| compound | space group | case | method | ionization potential [eV] |
|---|---|---|---|---|
| Ac2KSb2Te2Y | R-3m, no. 166 | (0001) surface | ML-r2SCAN+rVV10 | 1.66 |